Neither calculated nor measured, every value below is a machine-learned model's estimate of what the named method would find. Some random noise has been added.

The surrogate HSE06 data give the neutral-pair binding energy for a single Ti interstitial in the first coordination shell of a vacancy on the N sublattice in BN (F-43m) as about 7.1 eV.
The value we adopt for the surrogate HSE06 binding energy (cost of moving the two defects far apart, all species neutral) of zinc-blende CdTe containing an interstitial Sc atom and the C-on-Te substitution as nearest neighbours is about 3.08 eV.
System: GaAs with the Se-on-As substitution sitting right next to Mn at an interstitial site; functional: surrogate HSE06; pair binding strength (energy by which the neutral pair lies below its separate neutral constituents): about 0.6 eV.
Question: For an added Ru atom on top of the layer taken up by a vacant S site in monolayer WS2 (remark: all defects neutral), what is the pair binding energy in surrogate HSE06? Answer: 2.73 eV.
Surrogate HSE06 predicts the neutral-pair binding energy (positive when the pair is more stable than its separate neutral parts) for a defect pair in monolayer MoTe2 with the Na adatom next to one Co atom adsorbed on the sheet to be about 1.4 eV.
Property: pairing energy (isolated neutral defects minus neutral pair, positive if bound); system: the first-neighbour pair formed by the Mn interstitial and a single Zn interstitial in GaP (F-43m); surrogate HSE06 value: 1.12 eV.
Method: surrogate HSE06; property: binding energy (drop in energy from two distant neutral defects to one neutral pair); structure: a single Co atom replacing Ce immediately neighbouring Te substituting for O in CeO2; value: 5.3 eV.
For the Mo interstitial in the first coordination shell of an extra Sc atom between lattice sites in HfO2 (P21/c), surrogate HSE06 gives the neutral-pair binding energy as 0.0 eV.
What does surrogate HSE06 give for the pair stabilization energy (energy saved by combining two neutral defects into a neutral complex) of an interstitial Ag atom with Li at an interstitial site as its nearest neighbour in InGaZnO4? about 0.3 eV.
[surrogate HSE06] The neutral complex binding energy for a defect pair in AlAs with C occupying one As site next to the S_As substitutional defect is about 1.7 eV.
The complex binding energy (sum of the two neutral formation energies minus that of the neutral pair) for La substituting for Al paired with the Sb_N substitutional defect at nearest-neighbour distance in AlN, according to surrogate HSE06, is about -0.5 eV.
The surrogate HSE06 binding energy (energy released when two neutral defects form a neutral pair) for GeO2 (P42/mnm) with a vacancy left by a missing Ge atom sitting right next to an extra F atom between lattice sites is 4.9 eV.
What does surrogate HSE06 give for the neutral complex binding energy of interstitial Ru as a nearest neighbour of an interstitial C atom in Y2O3? 5.1 eV.
